ML estimates for real and hypothetical materials

Calculations on the GaSb (110) [F-43m]/SnO2 (101) [P42/mnm] heterojunction with ML-r2SCAN+rVV10 with HSE06 band edges yield a valence band offset ΔEv (positive if lower in SnO2) of 2.99 eV. With ML-r2SCAN+rVV10 with HSE06 band edges, we obtain for the BAs (111)A [F-43m]/CuInSe2 (101) [I-42d] heterojunction a valence band offset ΔEv (positive if lower in CuInSe2) of 0.32 eV. With ML-r2SCAN+rVV10 with HSE06 band edges, we obtain for the Li2S (110) [Fm-3m]/InGaCdO4 (11-20) [R3m] heterojunction a valence band offset ΔEv (positive if lower in InGaCdO4) of 1.04 eV. Calculations on I4/mmm Na4OI2(001) on Pn-3m Cu2O(110) with ML-r2SCAN+rVV10 with HSE06 band edges yield a valence band offset ΔEv (positive if lower in Cu2O) of -1.22 eV. With ML-r2SCAN+rVV10 with HSE06 band edges, we obtain for the Si3N4 (10-10) [P31c]/SiC (100) [F-43m] heterojunction a valence band offset ΔEv (positive if lower in SiC) of -0.84 eV. With ML-r2SCAN+rVV10 with HSE06 band edges, we obtain for the ZrS2 (0001) [P-3m1]/Ca2GeO4 (010) [Pnma] heterojunction, coincidence cell 2 a valence band offset ΔEv (positive if lower in Ca2GeO4) of 0.43 eV. With ML-r2SCAN+rVV10 with HSE06 band edges, we obtain for R-3m Sr2NI(11-20) on I41/a SrMoO4(001) a valence band offset ΔEv (positive if lower in SrMoO4) of 3.73 eV. With ML-r2SCAN+rVV10 with HSE06 band edges, we obtain for the Si (110) [Fd-3m]/Si (100) [Fd-3m] heterojunction a valence band offset ΔEv (positive if lower in the substrate) of -0.06 eV. With ML-r2SCAN+rVV10 with HSE06 band edges, we obtain for Pmc21 AlGaN2(010) [wurtzite (10-10)] on C2/c SrSiO3(11-1) a valence band offset ΔEv (positive if lower in SrSiO3) of 1.80 eV. Calculations on P4/nmm WO3(001) on Cmc21 BaMgF4(010) with ML-r2SCAN+rVV10 with HSE06 band edges yield a valence band offset ΔEv (positive if lower in BaMgF4) of 0.75 eV. With ML-r2SCAN+rVV10 with HSE06 band edges, we obtain for the ZnRh2O4 (110) [Fd-3m]/Pb2O3 (10-1) [P21/c] heterojunction a valence band offset ΔEv (positive if lower in Pb2O3) of 0.32 eV. With ML-r2SCAN+rVV10 with HSE06 band edges, we obtain for the LiF (100) [Fm-3m]/RbTbSe2 (0001) [R-3m] heterojunction (remark: 4f levels left out) a valence band offset ΔEv (positive if lower in RbTbSe2) of -7.25 eV.